Machine-learning estimates for known or invented materials (not calculations):

| formula | symmetry | method | DOS(EF) [per eV per atom] |
|---|---|---|---|
| tetragonal Cu2O4SrY | I4/mmm, tetragonal | ML-DFT (r2SCAN) | 0.111 |
| monoclinic GaLi6Se49Ta24 | Cm, monoclinic | ML-r2SCAN+rVV10 | 0.301 |
| trigonal GaInTaTe | P3m1, trigonal | ML-r2SCAN+rVV10 | 0.417 |
| tetragonal BaIn2Mg2 | I4/mmm, tetragonal | ML-DFT (r2SCAN) | 0.450 |